Estimates from a network trained on simulations for possibly hypothetical materials (not calculations).

Crystal, Space group, Case, Theory, Remark, (0/+) charge transition level above the VBM [eV]
ZnHgO2, Pmn21, Zn-on-O antisite (Zn(O)), ML-r2SCAN+rVV10 with HSE06 band edges, further charges may be stable, 1.02